Machine-learning estimates, not calculations

compound & system & theory & remark & energy of the 0/-1 transition below the conduction band bottom [eV] \\
\hline
Hf0.5Zr0.5O2 in hafnia's polar orthorhombic form, with Hf and Zr in alternate (001) planes & empty Zr lattice site next to La at a site normally held by Hf & ML-predicted HSE06 & shallow levels aren't counted & 4.51 \\